| compound | symmetry | case | method | result |
|---|---|---|---|---|
| ZnAl₂Br₈ | C2/m, no. 12 | (20-1)-oriented surface | ML-r²SCAN+rVV10 | surface energy 0.10 J/m² |
| MgWO₄(010) covered by Be(0001) | - | - | ML-r²SCAN+rVV10 with HSE06 band edges | electron barrier 1.02 eV |
| Sr₂MnCu₃Ge₄ | P-4m2, no. 115 | neutral missing Sr atom, strontium chemical potential at its upper limit | ML-DFT (r2SCAN) | formation energy 3.71 eV |
| RaPdO₃ | P6₃/mmc, no. 194 | - | ML-HSE06+D3 | formation energy -1.51 eV per atom |